Rough figures, taken from calculations and perturbed at random

Q: What does approximate HSE06 give for Mg on Si's site next to interstitial C in 4H-SiC (remark: Mg_Si–C_i(+2) can rearrange into a lower defect; Mg_Si–C_i can rearrange into a lower defect)?
A: The +2/+1 charge-state transition energy above the VBM is 0.77 eV.

Q: What does approximate r2SCAN give for interstitial Ti diffusion in ZrSiO4 (I41/amd) (zircon-type, charge +4) (remark: In r2SCAN a form with the displaced host atom further from the guest, or the host further rearranged, lies up to 0.6 eV below the lowest compact form)?
A: The rate-limiting migration barrier (along [0 0 1]) is 0.27 eV.